Estimated by a model fitted to DFT

At the ML-r²SCAN+rVV10 level, a Ni3Sn4(100)/Rb2Se3(110) stack (remark: this method failed a lab check: work of separation) shows a W_sep of 0.91 J m-2.

At the ML-r²SCAN+rVV10 level, a Zr5Te4(110)/ZnSe(110) stack (remark: this method failed a lab check: work of separation) shows a W_sep of 0.54 J m-2.

According to ML-r²SCAN+rVV10, a NiGe(101)/AuSn4(001) stack has a W_sep of 1.55 J m-2.

At the ML-r²SCAN+rVV10 level, a β-W(111)/Bi2Ir2O7(111) stack shows a W_sep of 4.63 J m-2.